Approximate values: calculated results with some random noise added.

The approximate r2SCAN+rVV10 with HSE06 band edges number for the barrier height for holes going from BN to Sc2O3 of the BN(110) [F-43m]/Sc2O3(110) [Ia-3] interface is about 1.5 eV.
We report the approximate r2SCAN with HSE06 band edges hole Schottky barrier for V3Rh on N-terminated diamond(111) (remark: this method failed its lab check) as about 2.37 eV.
Going by approximate HSE06, the migration barrier for 3D percolation for O-vacancy-assisted migration of O-site C in bixbyite Sc2O3 (Ia-3, cubic, neutral) should be about 2.38 eV.
Next is Mo(111)/single-layer BiOCl (remark: the sheet didn't stay whole), where approximate r2SCAN+rVV10 puts the unrelaxed W_sep at about 0.8 J/m^2.
The approximate HSE06 value of the (-1/+1) CTL above the VBM for a Ga dopant on an Al site paired with a Si dopant on an Al site (Ga_Al–Si_Al) in wurtzite AlN (P63mc, hexagonal) is 5.54 eV.
For the PtGeSe(010) [Pca21]/InGaAs2(001) [P-4m2] [zincblende (100)] interface, the approximate r2SCAN+rVV10 with HSE06 band edges barrier height for holes going from PtGeSe to InGaAs2 is about -0.53 eV.
With exchange and correlation described by approximate r²SCAN, the migration barrier for 3D percolation for Mn diffusing interstitially in rhombohedral LaAlO3 (R-3c, rhombohedral, +2 charge state, unpaired electrons: 3) is about 2.37 eV.
We report the approximate r2SCAN+rVV10 with HSE06 band edges barrier height for holes going from ZrS3 to LaOCl for LaOCl/ZrS3 bilayer (remark: this method failed a lab check: barrier for holes) as 0.93 eV.
If you need the E_b (Cl_O^+3 + Sc_Zr^-1 ⇌ (Cl_O-Sc_Zr)^+2, energy cost of separating the pair) for a Cl dopant on an O site paired with a Sc dopant on a Zr site (Cl_O–Sc_Zr) in monoclinic ZrO2 (P21/c, monoclinic) (remark: the host may rearrange around Cl_O(+3)), approximate PBE0 gives about 1.39 eV.
